- cubic Mn3HgTe4 (100) (P-43m), from the bulk band edges: ML-HSE06 ionization energy 6.6 eV